Estimates from a network trained on simulations for possibly hypothetical materials:

With ML-r2SCAN+rVV10, we obtain for 50.4Al₂O₃·27.1PbO·22.6SrO glass (remark: a learned potential made the glass) a volumetric mass density of 4.5 g/cm³.
Calculations on amorphous Hf71Ta25Si4 oxide with ML-r2SCAN+rVV10 (remark: a learned potential made the glass) yield a volumetric mass density of 8.8 g/cm³.
With ML-r2SCAN+rVV10, we obtain for 22.7In₂O₃·45.4SnO₂·20.9WO₃·11MgO glass (remark: a learned potential made the glass) a volumetric mass density of 6.6 g/cm³.
Calculations on Ge₅₈S₄₂ glass with ML-r2SCAN+rVV10 (remark: a learned potential made the glass) yield a volumetric mass density of 3.9 g/cm³.
Calculations on amorphous Ga53Ag27Zn20 oxide with ML-r2SCAN+rVV10 (remark: a learned potential made the glass) yield a volumetric mass density of 5.8 g/cm³.
With ML-DFT-r2SCAN, we obtain for amorphous Fe59Si28B13 (remark: a learned potential made the glass) a volumetric mass density of 6.4 g/cm³.
With ML-DFT-r2SCAN, we obtain for non-crystalline Ca₄₉W₄₀Ta₁₁ (remark: a learned potential made the glass) a volumetric mass density of 6.4 g/cm³.
With ML-DFT-r2SCAN, we obtain for amorphous Fe41B30Co29 (remark: a learned potential made the glass) a volumetric mass density of 7.5 g/cm³.
Calculations on amorphous B55Si29Ti16 oxynitride with 23% N with ML-r2SCAN+rVV10 (remark: a learned potential made the glass) yield a volumetric mass density of 2.4 g/cm³.
With ML-r2SCAN+rVV10, we obtain for 69.5La₂O₃·30.5TiO₂ glass (remark: a learned potential made the glass) a volumetric mass density of 5.9 g/cm³.
With ML-r2SCAN+rVV10, we obtain for Ge₂₈Te₃₉Se₃₃ glass (remark: a learned potential made the glass) a volumetric mass density of 4.9 g/cm³.
With ML-r2SCAN+rVV10, we obtain for 71ZnO·18.3Ta₂O₅·10.7ZrO₂ glass (remark: a learned potential made the glass) a volumetric mass density of 6.7 g/cm³.